Estimated by a model fitted to DFT

MnIr(110) [P4/mmm]/YH2(111) [Fm-3m] by ML-predicted r2SCAN+rVV10 => work of separation 2.68 J/m²